Learned estimates of DFT results for real and hypothetical materials (not calculations):

Crystal & Space group & Method & Bulk modulus [GPa] \\
\hline
Ni8Zn3Ga3Sn10 & P2 & ML-r2SCAN meta-GGA & 105 \\
dashkovaite (magnesium formate dihydrate) & - & ML-r²SCAN+rVV10 & 30.0 \\